Predictions of a model fitted to DFT (not simulated directly):

ML-DFT-r2SCAN run on c-BN(110) covered by PdCu₃ finished: interface energy per unit area = 3.8 J m-2
ML-DFT-r2SCAN run on In₂AsP(001) covered by ZrC finished: interface energy per unit area = 0.2 J m-2
ML-DFT-r2SCAN run on 3C-SiC(110) covered by VPd₃ finished: interface energy per unit area = 1.5 J m-2
ML-DFT-r2SCAN run on Hf4CuSi4 on Si(111) finished: interface energy per unit area = 1.0 J m-2
ML-DFT-r2SCAN run on CdS(10-10) covered by ScCo finished: interface energy per unit area = -0.8 J m-2
ML-DFT-r2SCAN run on CdS(0001) covered by YIn₃ finished: interface energy per unit area = -0.9 J m-2
ML-DFT-r2SCAN run on InAs(100) covered by LaRh₂ finished: interface energy per unit area = -0.2 J m-2
ML-DFT-r2SCAN run on Ga₂AsP(001) covered by ScPt₃ finished: interface energy per unit area = 0.5 J m-2